Wherever a method is named below, the value is a machine-learned estimate of what it would give, not a calculation or measurement. Some random noise has been added.

The ML-HSE06 value of the interstitial binding energy (relative to the existing neutral cluster and a distant neutral interstitial, positive if bound) for one Hf atom in an interstitial position attached to a vacancy whose nearest neighbours include two In in Ge is 2.4 eV.
The short answer is that the ML-HSE06 capture energy (drop in energy on adding one neutral interstitial to the neutral cluster) for a single Au interstitial added to a complex of one vacancy and two Bi on adjoining lattice sites in Si (Fd-3m) is 3.5 eV.
The neutral-pair binding energy (positive when the pair is more stable than its separate neutral parts) that ML-HSE06 assigns to an interstitial Fe atom with a single S interstitial as its nearest neighbour in Ge is 0.58 eV.
With ML-HSE06, the trapping energy (energy released when the neutral cluster binds one more neutral interstitial) for the defect in germanium made by adding an interstitial Cr atom to a dopant-vacancy complex of composition Sn3V is 2.0 eV.
If you need the pair stabilization energy (energy saved by combining two neutral defects into a neutral complex) for a complex of one La atom in place of a host Ge atom and Be occupying one Si site at nearest-neighbour separation in SiGe, ML-HSE06 gives 1.9 eV.
The ML-HSE06 prediction for the interstitial trapping energy (energy before capture minus energy after, neutral charge states throughout) of silicon containing one Li atom in an interstitial position attached to a vacancy whose nearest neighbours include three Al is 1.04 eV.
For the pair dissociation energy (energy needed to split the neutral pair into isolated neutral defects) for Cl substituting for Ge as a nearest neighbour of N at a site normally held by Ge in germanium, the ML-HSE06 value is about 2.20 eV.
ML-HSE06 | one F atom in an interstitial position and a single As atom replacing Si side by side in SiGe (F-43m) | defect-pair binding energy (all species neutral, positive for attraction) | 1.80 eV
With exchange and correlation described by ML-HSE06, the complex binding energy (sum of the two neutral formation energies minus that of the neutral pair) for substitutional Ag on the Ge site adjacent to a single Si atom replacing Ge in Ge is about 0.1 eV.
Here the defect-pair binding energy (all species neutral, positive for attraction) for H occupying one Ge site in the first coordination shell of a single S interstitial in Ge is given by ML-HSE06 as 2.4 eV.
